Formula, Symmetry, Functional, K0 [GPa]
MgCaSrSbP, C2, ML-r2SCAN+rVV10, 42.9